MgAl2Te2S2 (space group P6322)
functional: ML-r2SCAN
r2SCAN high-frequency relative permittivity: 5.65

NaZrN2H (space group Pbcm)
functional: ML-r2SCAN
electronic dielectric constant: 5.25